Learned estimates of DFT results for materials that may not exist.

1. Fm-3m Pt(111) on Pnnm Ti2Se(100): ML-r²SCAN+rVV10 (remark: this method failed a lab check) W_sep 4.58 J m⁻²